Values estimated by a neural network for possibly hypothetical materials:

compound & symmetry & system & functional & lattice thermal conductivity along the c axis [W m-1 K-1] \\
\hline
Ca6ScAl(BO3)6 & P-3m1 & at 300 K & ML-DFT (r2SCAN) & 2.8 \\